{"formula": "Zr2In2Si3Te", "sg": "P21/m", "xc": "ML-r2SCAN+rVV10", "predicted band gap [eV]": 0.00}
{"formula": "crystalline MoRu on amorphous ZrO2", "xc": "ML-r²SCAN", "remark": "a learned potential made the glass; this method failed a lab check", "effective work function [eV]": 4.12}
{"formula": "Sc5Tl3CuNi4Hg", "sg": "P63/mcm", "case": "(0001) surface", "xc": "ML-RPBE", "adsorption energy of O by RPBE [eV]": -1.66}
{"formula": "amorphous Y65N35 at 2.246 g/cm³", "xc": "ML-r2SCAN+rVV10", "remark": "a learned potential made the glass", "formation energy [eV/atom]": -1.17}
{"formula": "O6Ra3Sn2Sr", "sg": "P-3m1", "case": "oxygen self-interstitial", "xc": "ML-r2SCAN with HSE06 band edges", "remark": "further charges may be stable", "transition level above valence band (0/-1) [eV]": 1.47}
{"formula": "Sc2Ti2O5S2", "sg": "I4/mmm", "case": "Ta on Ti's site", "xc": "ML-r2SCAN with HSE06 band edges", "remark": "further charges may be stable", "transition level above valence band (+1/0) [eV]": 1.93}
{"formula": "Mo2O8Sn", "sg": "P-3m1", "xc": "ML-r²SCAN", "hole mass [m_e]": 4.7}
{"formula": "interface of InxGa1−xSb (x = 0.5) with InxAl1−xP (x = 0.5) grown on Ge(110)", "xc": "ML-HSE06 + SOC", "remark": "this method failed a lab check", "hole barrier from the first layer into the second [eV]": 2.05}